hexagonal Y₃MgAlS₇(101̄0) in P6₃ by ML-r2SCAN+rVV10 → surface formation energy 0.9 J/m^2
orthorhombic ordered Fe₅Sn₀.₅Ge₁.₅(001) in Pnma by ML-r2SCAN meta-GGA → surface formation energy 1.4 J/m^2
tetragonal Li₄RhBeH₄(101) in P4mm by ML-r2SCAN meta-GGA → surface formation energy 0.7 J/m^2
hexagonal V₂MgC(0001) in P6₃/mmc by ML-DFT (PBEsol) → surface formation energy 1.7 J/m^2
monoclinic Cs₂Ba₂Ca₄C₄O₁₅(100) in C2/c by ML-r2SCAN meta-GGA → surface formation energy 0.6 J/m^2
rhombohedral Bi₂CdSe₄(101̄0) in R3̄m by ML-r2SCAN meta-GGA → surface formation energy 0.4 J/m^2
PdTePo in P3m1, (11-20) surface by ML-r2SCAN+rVV10 → surface formation energy 0.7 J/m^2
LiGaAl2As2Se2 in Pmc21, (010) surface by ML-r2SCAN meta-GGA → surface formation energy 0.3 J/m^2
orthorhombic SiC₃(101) in Pmmn by ML-r2SCAN meta-GGA → surface formation energy 0.7 J/m^2
orthorhombic ScGa₃Al₂(150) in Cmmm by ML-r2SCAN meta-GGA → surface formation energy 0.9 J/m^2
tetragonal RuTiO₄(001) in P4/n by ML-r2SCAN meta-GGA → surface formation energy 0.8 J/m^2
monoclinic Ag₃Rh₈Ga(111̄) in C2 by ML-DFT (PBEsol) → surface formation energy 1.9 J/m^2